Machine-learning estimates, not calculations

According to ML-predicted HSE06, substitutional N on the C site with a single Te atom replacing Si as its nearest neighbour in 4H-SiC has a binding energy in the neutral charge state of 1.37 eV.

According to surrogate HSE06, F on As's site next to Te on As's site in zinc-blende GaAs (F-43m) has a binding energy (attraction positive) for F_As(0) + Te_As(+1) → F_As–Te_As(+1) of 0.59 eV.

According to ML-HSE06, C on O's site next to Cd on Si's site in ZrSiO4 (I41/amd) has a binding energy, neutral complex from neutral partners of 5.82 eV.

According to ML-estimated HSE06, a Ta_Zr substitution beside substitutional strontium on the hafnium sublattice in Hf0.5Zr0.5O2 in hafnia's polar orthorhombic form, with Hf and Zr in alternate (001) planes has a pair binding energy (Sr_Hf(+1) + Ta_Zr(+1) → Sr_Hf–Ta_Zr(+2)) of 0.07 eV.